Estimates from a network trained on simulations:

ML-r²SCAN gives tetragonal Mg<sub>3</sub>Zr<sub>4</sub>GaNi<sub>12</sub>Sb<sub>4</sub> (P4/mcc) an estimated band gap of 0.00 eV.
ML-r²SCAN+rVV10 gives triclinic C<sub>22</sub>H<sub>22</sub>CoN<sub>8</sub>O<sub>6</sub>S<sub>2</sub> (P-1) a B<sub>0</sub> of 17.2 GPa.
ML-r²SCAN+rVV10 gives monoclinic CsNaAgCl<sub>3</sub> (P2<sub>1</sub>/m) an electron effective mass m* of 0.55 m₀.
ML-r²SCAN+rVV10 with HSE06 band edges gives single-layer phosphorene/TaN(110) (remark: this method failed a lab check) an electron injection barrier of 0.57 eV.
ML-r²SCAN predicts that a neutral In vacancy defect (VIn) in tetragonal In<sub>2</sub>SiSe (I-42d) (In-rich conditions) has a defect formation enthalpy ΔH<sub>f</sub> of 2.40 eV.
ML-HSE06 predicts that a (310) slab of tetragonal SrLa<sub>2</sub>ZnS<sub>5</sub> (I4/mcm) (from the bulk band edges) has an ionization potential of 5.80 eV.
ML-optB86b-vdW predicts that tetragonal Y<sub>4</sub>Se<sub>7</sub>S (P4/nmm) has a heat of formation of -1.71 eV/atom.
ML-r²SCAN+rVV10 predicts that Ti<sub>2</sub>SbTe<sub>2</sub> in bilayer form (remark: this method failed a lab check) has a work of adhesion (W<sub>ad</sub>) of 0.382 J/m².
ML-r²SCAN predicts that a (110) slab of orthorhombic Lu<sub>2</sub>Zr<sub>7</sub>Nb<sub>4</sub>Ga<sub>3</sub>C<sub>2</sub>S<sub>3</sub> (Cmcm) has a work function of 3.35 eV.
ML-HSE06+D3 gives orthorhombic Tl<sub>4</sub>La<sub>2</sub>OS<sub>4</sub> (Cmc2<sub>1</sub>) a heat of formation of -1.44 eV/atom.
ML-r²SCAN gives monoclinic Ca<sub>2</sub>LuBiO<sub>6</sub> (P2<sub>1</sub>/c) a heat of formation of -2.68 eV/atom.
ML-r²SCAN+rVV10 predicts that a (010) slab of monoclinic CaY<sub>2</sub>Al<sub>2</sub>Ge<sub>2</sub>Te<sub>3</sub> (Cm) has a surface energy of 0.87 J/m².
an ML model of a dielectric-dependent hybrid + SOC gives YScO3/BaGeO3 on NdScO3(001) (remark: this method failed a lab check) an E<sub>v</sub>(first layer) - E<sub>v</sub>(second layer) of -0.06 eV.
ML-HSE06 predicts that a single vacancy (VN) in cubic elemental nitrogen (Fd-3m) (remark: further charges may be stable) has a (−/0) charge transition level above the VBM of 4.25 eV.
ML-r²SCAN+rVV10 with HSE06 band edges predicts that a P-on-Sr antisite defect (PSr) in rhombohedral Sr<sub>3</sub>LaP<sub>3</sub> (R3c) (remark: further charges may be stable) has a (−/0) charge transition level above the VBM of 0.93 eV.
ML-r²SCAN+rVV10 with HSE06 band edges predicts that single-layer PdS<sub>2</sub>/NiSi<sub>2</sub>(110) (remark: this method failed a lab check) has an electron injection barrier of 0.68 eV.